tetragonal NiPd3Zr4 in P4/mmm
functional: ML-r²SCAN
longitudinal sound velocity: 4.6 km s⁻¹